Estimated by a model fitted to DFT

Q: What does surrogate HSE give for interstitial Cl neighboring interstitial N in 4H-SiC (P6₃mc) (remark: shallow levels aren't counted)?
A: The transition level above valence band (0/-2) is 3.13 eV.

Task: estimate the estimated HSE result for interstitial K next to interstitial O in alpha-quartz SiO2 (P3221) (remark: shallow levels aren't counted).
Answer: transition level above valence band (+1/0) 2.78 eV

Q: What does surrogate HSE give for substitutional As on the P site neighboring the P vacancy in InP (remark: shallow levels aren't counted)?
A: The transition level above valence band (+1/-1) is 1.07 eV.

Task: estimate the ML-HSE result for B on Al's site next to Mn on Al's site in wurtzite AlN (P63mc) (remark: shallow levels aren't counted).
Answer: transition level above valence band (+1/0) 1.39 eV

Q: What does ML-estimated HSE give for interstitial Na neighboring interstitial O in baddeleyite-type HfO₂ (remark: shallow levels aren't counted)?
A: The transition level above valence band (+1/-1) is 2.14 eV.

Q: What does surrogate HSE give for substitutional Sc on the Zr site neighboring substitutional Zn on the Zr site in ZrSiO₄ (I4₁/amd) (remark: shallow levels aren't counted)?
A: The transition level above valence band (0/-1) is 0.8 eV.

Q: What does estimated HSE give for interstitial Mn neighboring interstitial N in corundum (Al₂O₃) (remark: shallow levels aren't counted)?
A: The transition level above valence band (0/-1) is 6.41 eV.

Task: estimate the surrogate HSE result for substitutional Nb on the Al site neighboring interstitial Ni in rhombohedral AlLaO₃ (R-3c) (remark: shallow levels aren't counted).
Answer: transition level above valence band (+1/0) 4.33 eV